Estimated by a model fitted to DFT

At the ML-r2SCAN+rVV10 level, an I4_1/amd MoB (001)/Fm-3m LaMg3 (110) junction shows a work of separation of 2.89 J/m².
At the ML-r2SCAN+rVV10 level, a Fm-3m Au (110)/P-3m1 TiSe2 (0001) junction shows a work of separation of 0.94 J/m².
According to ML-r2SCAN+rVV10, a Fm-3m ZrN (100)/Im-3m Ta (110) junction has a work of separation of 3.4 J/m².
At the ML-r2SCAN+rVV10 level, a P6_3/mmc Ti (10-10)/Cmcm ScSi (010) junction shows a work of separation of 2.96 J/m².
At the ML-r2SCAN+rVV10 level, a La (111)/molybdenum disilicide-type WSi2 (001) stack (remark: this method has passed no lab check, and failed one on pairs that react) shows a work of separation of 3.44 J/m².
At the ML-r2SCAN+rVV10 level, a Pmn2_1 Cu2MgSiS4 (010)/P2_12_12_1 BaSiO3 (001) junction shows a work of separation of 0.42 J/m².
At the ML-r2SCAN+rVV10 level, Fm-3m Tl2PtCl6(111) on Fd-3m C(111) shows a work of separation of 0.33 J/m².
At the ML-r2SCAN+rVV10 level, a Fm-3m Pt (100)/P6_222 NbGe2 (10-10) junction shows a work of separation of 4.46 J/m².
At the ML-r2SCAN+rVV10 level, an Im-3 IrAs3 (110)/Pm-3m BaSnO3 (110) junction shows a work of separation of 1.76 J/m².
According to ML-r2SCAN+rVV10, a Pbam Ru5Si3 (010)/P4/mmm BaNb4O6 (001) junction has a work of separation of 1.82 J/m².
At the ML-r2SCAN+rVV10 level, a Pd (001)/SiC (110) (zinc blende type) stack (remark: this method failed its lab check) shows a work of separation of 3.63 J/m².
At the ML-r2SCAN+rVV10 level, an Im-3m Ta (110)/Pbcn W2C (010) junction shows a work of separation of 5.47 J/m².
According to ML-r2SCAN+rVV10, P4/mmm FePt(100) on Ibam Ba2ZnBi2(011) (remark: this method failed a lab check: work of separation) has a work of separation of 1.98 J/m².
At the ML-r2SCAN+rVV10 level, an I4/mmm TiH2 (112)/Fm-3m HfO2 (111) junction (remark: this method failed a lab check: work of separation) shows a work of separation of 1.7 J/m².
At the ML-r2SCAN+rVV10 level, Pnnm PtGe2(010) on P4/mmm PdHg(101) shows a work of separation of 1.94 J/m².
According to ML-r2SCAN+rVV10, a Pnma ZrGe (110)/F-43m InP (100) junction (remark: this method failed a lab check: work of separation) has a work of separation of 2.03 J/m².